crystal & symmetry & method & remark & result \\
\hline
CrScO$_{3}$ & #12 & ML-DFT-r2SCAN & - & E$_{form}$ -3.1 eV per atom \\
Li$_{2}$BaHfF$_{8}$ & #82 & ML-DFT-r2SCAN & - & predicted E$_{gap}$ 7.5 eV \\
amorphous Hf40Si30Zr30 oxide & - & ML-r2SCAN with HSE06's shift & a learned potential made the glass; this method failed a lab check & predicted band gap energy by the Tauc method 5.5 eV \\
BaScPt$_{2}$Al & #119 & ML-DFT-r2SCAN & - & E$_{form}$ -1.0 eV per atom \\
ScRh3 on Si(001) & - & ML-r2SCAN with HSE06 band edges & this method failed a lab check & n-type barrier height 0.5 eV \\
LiAs$_{2}$ICl$_{4}$ & #194 & ML-DFT-r2SCAN & - & static dielectric constant ε$_{0}$ 23 \\
In0.75Ga0.25As/Hg0.625Cd0.375S0.75Se0.25 on InP(001) & - & ML-HSE06 + SOC & this method failed a lab check & barrier height for holes going from In$_{0.75}$Ga$_{0.25}$As to Hg$_{0.625}$Cd$_{0.375}$S$_{0.75}$Se$_{0.25}$ 0.7 eV \\
a-PSeS (atomic ratio P:Se:S = 13:57:30) & - & ML-r2SCAN with HSE06's shift & a learned potential made the glass; this method failed a lab check & predicted band gap energy by the Tauc method 1.7 eV \\